Surrogate-model predictions

{"formula": "P63/mmc PdTe(10-10) on Cmcm Zr3AlN(001)", "xc": "surrogate r2SCAN+rVV10", "work of separation [J/m²]": 2.49}
{"formula": "Ni(001) coating on ThO₂(110) (fluorite structure)", "xc": "surrogate r2SCAN+rVV10", "remark": "this method failed a lab check: a work of adhesion's change between two substrates", "work of separation [J/m²]": 1.46}
{"formula": "F4̄3m BeSe(100) on an Ibam Na₃AgO₂(001) substrate", "xc": "surrogate r2SCAN+rVV10", "work of separation [J/m²]": 1.39}
{"formula": "P6₃/mmc LaSeF(101̄2) on a Fm3̄m BaF₂(111) substrate", "xc": "surrogate r2SCAN+rVV10", "work of separation [J/m²]": 0.78}
{"formula": "Fm-3m LaMg3(110) on P-421c Pd4S(100)", "xc": "surrogate r2SCAN+rVV10", "work of separation [J/m²]": 3.62}
{"formula": "F4̄3m GaN(110) on an I4/mmm Ca₄P₂O(101) substrate", "xc": "surrogate r2SCAN+rVV10", "work of separation [J/m²]": 1.37}
{"formula": "P3̄m1 BaMg₂P₂(0001) on a P6₃/mmc GaSe(0001) substrate", "xc": "surrogate r2SCAN+rVV10", "work of separation [J/m²]": 0.35}
{"formula": "I4/mmm ZrH₂(101) on a P6/mmm YGa₂(101̄1) substrate", "xc": "surrogate r2SCAN+rVV10", "work of separation [J/m²]": 1.96}
{"formula": "P3̄m1 Sc₂C(0001) on an I4₁/a SrMoO₄(001) substrate", "xc": "surrogate r2SCAN+rVV10", "remark": "this method failed a lab check: work of separation", "work of separation [J/m²]": 2.16}
{"formula": "I4/mmm Sr2ZnN2(110) on R-3m CsICl2(01-12)", "xc": "surrogate r2SCAN+rVV10", "work of separation [J/m²]": 0.37}
{"formula": "Fd3̄m Ca₂Nb₂O₇(110) on a Pnma CaTiO₃(100) substrate", "xc": "surrogate r2SCAN+rVV10", "work of separation [J/m²]": 0.9}
{"formula": "Fd3̄m HfW₂(100) on a P6₃/mmc Nb₄AlC₃(0001) substrate", "xc": "surrogate r2SCAN+rVV10", "work of separation [J/m²]": 4.72}
{"formula": "P4₂/mnm CoGa₃(001) on an Im3̄m Cs(100) substrate", "xc": "surrogate r2SCAN+rVV10", "work of separation [J/m²]": 1.25}
{"formula": "Fm3̄m Pd(110) on a Pm3̄m Sr₃BiN(110) substrate", "xc": "surrogate r2SCAN+rVV10", "remark": "this method failed a lab check: work of separation", "work of separation [J/m²]": 2.34}
{"formula": "Im3̄m Nb(111) on an I4̄2m V₃S(110) substrate", "xc": "surrogate r2SCAN+rVV10", "work of separation [J/m²]": 3.83}
{"formula": "C2/m Pt₃Si(111̄) on a P4₂/mbc SeO₂(100) substrate", "xc": "surrogate r2SCAN+rVV10", "remark": "this method failed a lab check: work of separation", "work of separation [J/m²]": 0.73}